crystalline Sc3W/a-HfO2 stack by ML-DFT (r2SCAN) (remark: a learned potential made the glass) -> unrelaxed work of separation 4.3 J m-2
Cd3Rh/a-Al2O3 stack by ML-DFT (r2SCAN) (remark: a learned potential made the glass) -> unrelaxed work of separation 0.6 J m-2
CoMn/a-Al2O3 stack by ML-DFT (r2SCAN) (remark: a learned potential made the glass) -> unrelaxed work of separation 1.8 J m-2
V3Ir/a-ZrO2 stack by ML-DFT (r2SCAN) (remark: a learned potential made the glass) -> unrelaxed work of separation 3.5 J m-2
crystalline TaWN2/a-Al2O3 stack by ML-DFT (r2SCAN) (remark: a learned potential made the glass) -> unrelaxed work of separation 1.2 J m-2
HfSi/a-ZrO2 stack, interfacial oxygen 2 nm⁻² by ML-DFT (r2SCAN) (remark: a learned potential made the glass) -> unrelaxed work of separation 3.5 J m-2
crystalline IrRu/a-Al2O3 stack, interfacial oxygen 7 nm⁻² by ML-DFT (r2SCAN) (remark: a learned potential made the glass) -> unrelaxed work of separation 1.3 J m-2
Mg3Sn/a-Al2O3 stack by ML-DFT (r2SCAN) (remark: a learned potential made the glass) -> unrelaxed work of separation 1.6 J m-2